Neural-network predictions for real and hypothetical materials (not calculations)

V3Pt on amorphous SiO2
functional: ML-r2SCAN
remark: a learned potential made the glass
W_sep (unrelaxed): 1.64 J/m^2

Al2O3/largely disordered V3Ca interface, with 2 interfacial O atoms per nm²
functional: ML-r2SCAN
remark: a learned potential made the glass
W_sep (unrelaxed): 3.48 J/m^2

Al2O3/Be3Rh interface, with 7 interfacial O atoms per nm²
functional: ML-r2SCAN
remark: a learned potential made the glass
W_sep (unrelaxed): 3.13 J/m^2

HfSiO4/crystalline Ru interface, with 2 interfacial O atoms per nm²
functional: ML-r2SCAN
remark: a learned potential made the glass
W_sep (unrelaxed): 0.93 J/m^2

crystalline Nb3HfC4 on amorphous Al2O3 with 4.5 O/nm² between them
functional: ML-r2SCAN
remark: a learned potential made the glass
W_sep (unrelaxed): 2.49 J/m^2

SiO2/Nb3Mg interface
functional: ML-r2SCAN
remark: a learned potential made the glass
W_sep (unrelaxed): 1.55 J/m^2

ZrO2/Be3Mn interface, with 7 interfacial O atoms per nm²
functional: ML-r2SCAN
remark: a learned potential made the glass
W_sep (unrelaxed): 3.42 J/m^2

ZrO2/Sc3Rh interface, with 7 interfacial O atoms per nm²
functional: ML-r2SCAN
remark: a learned potential made the glass
W_sep (unrelaxed): 4.02 J/m^2

crystalline Cd3W on amorphous Al2O3
functional: ML-r2SCAN
remark: a learned potential made the glass
W_sep (unrelaxed): 1.04 J/m^2

ZrO2/largely disordered AlBa interface
functional: ML-r2SCAN
remark: a learned potential made the glass
W_sep (unrelaxed): 2.61 J/m^2

ZrO2/Ag3Ca interface
functional: ML-r2SCAN
remark: a learned potential made the glass
W_sep (unrelaxed): 1.98 J/m^2

HfO2/Ba3Ca interface
functional: ML-r2SCAN
remark: a learned potential made the glass
W_sep (unrelaxed): 2.49 J/m^2

SiO2/MgNi interface
functional: ML-r2SCAN
remark: a learned potential made the glass
W_sep (unrelaxed): 1.05 J/m^2

HfO2/crystalline Ru3Zr interface
functional: ML-r2SCAN
remark: a learned potential made the glass
W_sep (unrelaxed): 3.27 J/m^2

ZrO2/MoIr interface
functional: ML-r2SCAN
remark: a learned potential made the glass
W_sep (unrelaxed): 2.95 J/m^2

HfSiO4/crystalline WN interface, with 4.5 interfacial O atoms per nm²
functional: ML-r2SCAN
remark: a learned potential made the glass
W_sep (unrelaxed): 2.36 J/m^2

crystalline HfVN2 on amorphous Al2O3 with 7 O/nm² between them
functional: ML-r2SCAN
remark: a learned potential made the glass
W_sep (unrelaxed): 3.63 J/m^2

HfO2/HfW interface
functional: ML-r2SCAN
remark: a learned potential made the glass
W_sep (unrelaxed): 3.71 J/m^2

Ta3La on amorphous SiO2
functional: ML-r2SCAN
remark: a learned potential made the glass
W_sep (unrelaxed): 2.12 J/m^2

crystalline ZnTaN2 on amorphous SiO2
functional: ML-r2SCAN
remark: a learned potential made the glass
W_sep (unrelaxed): 0.83 J/m^2

HfO2/CaTi interface
functional: ML-r2SCAN
remark: a learned potential made the glass
W_sep (unrelaxed): 3.20 J/m^2

HfO2/crystalline Hf3Ta interface
functional: ML-r2SCAN
remark: a learned potential made the glass
W_sep (unrelaxed): 4.02 J/m^2

crystalline WSi on amorphous ZrO2
functional: ML-r2SCAN
remark: a learned potential made the glass
W_sep (unrelaxed): 1.96 J/m^2

ZrO2/largely disordered BePd interface
functional: ML-r2SCAN
remark: a learned potential made the glass
W_sep (unrelaxed): 2.65 J/m^2

BeW on amorphous HfO2
functional: ML-r2SCAN
remark: a learned potential made the glass
W_sep (unrelaxed): 3.15 J/m^2

Al2O3/crystalline Ca interface, with 2 interfacial O atoms per nm²
functional: ML-r2SCAN
remark: a learned potential made the glass
W_sep (unrelaxed): 2.99 J/m^2

AlCu on amorphous HfO2
functional: ML-r2SCAN
remark: a learned potential made the glass
W_sep (unrelaxed): 1.90 J/m^2

ZrO2/Tl3Zr interface
functional: ML-r2SCAN
remark: a learned potential made the glass
W_sep (unrelaxed): 1.20 J/m^2

Co3Rh on amorphous ZrO2 with 7 O/nm² between them
functional: ML-r2SCAN
remark: a learned potential made the glass
W_sep (unrelaxed): 2.51 J/m^2

Al2O3/AlTc interface
functional: ML-r2SCAN
remark: a learned potential made the glass
W_sep (unrelaxed): 1.80 J/m^2

HfO2/Pd3Sr interface, with 7 interfacial O atoms per nm²
functional: ML-r2SCAN
remark: a learned potential made the glass
W_sep (unrelaxed): 3.07 J/m^2

Al2O3/largely disordered NbTl interface
functional: ML-r2SCAN
remark: a learned potential made the glass
W_sep (unrelaxed): 0.76 J/m^2